Estimates, from a fitted model

For each compound: ML-estimated bulk modulus [gigapascals]; ML-estimated melting point [kelvin]
Ti0.2Be0.8, 120 1845
Sr4Cl2O7, 54 1276
CdGeSe2, 40 980
Mg0.55Fe0.45O, 160 2080
InCl3 (indium(III) chloride), 13 681
TlNiF3, 80 1196
AlSeF, 43 1228
Sc0.2Zr0.4F3.8, 16 403
KLi2Mn2FeAs3, 39 1232
EuGa6, 55 853
AlAu3, 140 1030
NbH7C4O8, 16 513
Li3MgF5, 64 1067
CeIn12Ru4, 90 1270
Cu7C3, 140 1213
CrV8, 170 1989